Neither calculated nor measured, every value below is a machine-learned model's estimate of what the named method would find. Some random noise has been added.

Here the relaxed work of separation (impurity left on the energetically preferred surface) for a film of cobalt(0001) on calcium fluoride (111) (fluorite type) with C at a coverage of 0.57 ML at the interface (remark: this method failed a lab check: a work of adhesion's change between two substrates) is given by surrogate r²SCAN+rVV10 as 0.5 J/m^2.
The surrogate r2SCAN value of the interfacial work of separation (both surfaces relaxed, impurity retained by the one that binds it more strongly) for the molybdenum(110)/palladium silicide (10-11) (Fe2P type) interface after the addition of 1.4e15 atoms/cm² of O (remark: not checked against measurements) is 0.47 J/m^2.
Note on the antimony(0001)-on-zinc oxide (10-10) (wurtzite type) interface carrying 1.4e15 Ti atoms per square centimetre (remark: this method failed a lab check: a work of adhesion's change between two substrates): interfacial work of separation with surrogate r²SCAN+rVV10 is 2.2 J/m^2.
Surrogate r2SCAN best-site segregation energy (interface minus semiconductor interior) for CaPb3 (relaxed from COD 5910096) on silicon(001) with Te on a host lattice site at the interface (remark: an idealized interface): -1.90 eV.
Note that the surrogate HSE06 E_b (energy cost of separating the pair) for neutral pair from neutral constituents for the (V_{Ge} + F_{i}) complex in rutile germanium oxide is about 4.89 eV.
This section concerns substitutional Zn in the interfacial region of palladium hydride/silicon(111) (remark: an idealized interface), whose segregation energy (dopant energy at the best interface site minus that inside the semiconductor) in surrogate r2SCAN is -2.5 eV.
With surrogate HSE06, the binding energy (positive if they attract) (between neutral defects) for the S-Al pair (S_i–Al_Ge) in zincblende Si0.5Ge0.5 (ordered alloy) is about 0.63 eV.
